Properties predicted by machine learning for possibly hypothetical materials.

Calculations on Cs2PtI16Br2 (P-1, No. 2) with ML-r2SCAN+rVV10 shifted to the HSE06 gap yield an onset of direct absorption at 1 per μm of 1.7 eV.

With ML-r2SCAN, we obtain for Li7NbSe6 (P1, No. 1) an elastic constant (C13) of 18 GPa.

Calculations on MgMnCr4Ga2 (P4/mmm, No. 123) with ML-r2SCAN yield a mean sound speed of 3.4 km/s.

With ML-r2SCAN, we obtain for ScCu5Fe6 (Cmmm) a reflectance (650 nm) of 60 %.